## bismuth dioxide (BiO2) (C2/c), at 300 K
ML-DFT-r2SCAN results
lattice thermal conductivity: 4 W/(m K)

## BaMg2ZnIrO6 (P1), at 300 K
ML-DFT-r2SCAN results
lattice thermal conductivity: 2.8 W/(m K)

## MnCrF7 (Fdd2), at 300 K
ML-r2SCAN+U results
lattice thermal conductivity: 3.1 W/(m K)

## Ca5Sb3F (I4/mcm), at 300 K
ML-r2SCAN+rVV10 results
lattice thermal conductivity: 1.3 W/(m K)